Read every value below as a machine-learned estimate of what the stated method would give, not as a calculation or measurement. Some random noise has been added.

The separation energy per unit area (after relaxation, impurity kept on the side that minimizes the energy) obtained with ML-estimated r2SCAN for the CuPd(110)/PdCoO2(01-12) boundary decorated with Si at 13.5 atoms per nm² (remark: not checked against measurements) is 2.4 J/m^2.
ML-estimated r2SCAN predicts the interfacial work of separation (both surfaces relaxed, impurity retained by the one that binds it more strongly) for the Re(0001)/YVO4(100) boundary decorated with 1/2 ML of B (remark: not checked against measurements) to be about 0.69 J/m^2.
According to ML-estimated r2SCAN, the interfacial work of separation (both surfaces relaxed, impurity retained by the one that binds it more strongly) for NiAl(110) deposited over Zr at 1/3 monolayer coverage on Mo2C(111) (remark: not checked against measurements) equals 2.5 J/m^2.
We consider the Ir(001)/LiYF4(112) stack with S impurities at 1.1e15 cm⁻² between the layers (remark: not checked against measurements), for which the ML-estimated r2SCAN work of adhesion (energy per area to part the interface into relaxed surfaces, leaving the impurity where the energy is lower) is 0.0 J/m^2.
Turning to an interface holding 4.2e14 H atoms per square centimetre between Nb(110) and TiO2-ended BaTiO3(001) (remark: this method failed a lab check: a work of adhesion's change between two substrates), the ML-estimated r2SCAN+rVV10 relaxed film-substrate work of separation amounts to 2.88 J/m^2.
Using ML-estimated r2SCAN, we find that the relaxed interfacial work of separation for the RuAl(110)-on-CaF2(110) interface carrying an amount of C equivalent to 0.67 ML (remark: not checked against measurements) is 0.29 J/m^2.
Note on SnO2(110) coated with Ti(0001), with 12.8 atoms of Cl per square nanometre at the boundary (remark: not checked against measurements): relaxed film-substrate work of separation with ML-estimated r2SCAN is 0.8 J/m^2.
If you need the relaxed work of separation (cost per unit area of detaching the film, with the impurity on the more favourable face) for an overlayer of Ru(0001) on Sr-ended SrSnO3(010) with P at a coverage of 0.20 ML at the buried interface (remark: not checked against measurements), ML-estimated r2SCAN gives 0.9 J/m^2.
The ML-estimated r2SCAN relaxed work of separation for NiAl(110) on YB2(10-11) with 8.4e14 atoms/cm² of S where the two meet (remark: not checked against measurements) is 1.0 J/m^2.
We consider an overlayer of Ni(111) on Pt-ended PtCoO2(0001) with 2.1 S atoms per square nanometre at the buried interface (remark: not checked against measurements), for which the ML-estimated r2SCAN work of separation (relaxed, with the impurity staying on whichever surface gives the lower energy) is about 3.47 J/m^2.
